These calculated values have been blurred a little, so none is exact

Crystal  System  Functional  Remark  Association energy ((B_Si–Fᵢ)′′ from B_Si′ + Fᵢ′, positive if bound) [eV]
low quartz (silicon(IV) oxide)  defect pair of a B atom occupying a Si lattice site and F at an interstitial site  approximate HSE06  B_Si–F_i(-2) is lower with its parts further apart; B_Si–F_i can rearrange into a lower defect; F_i can rearrange into a lower defect  -1.59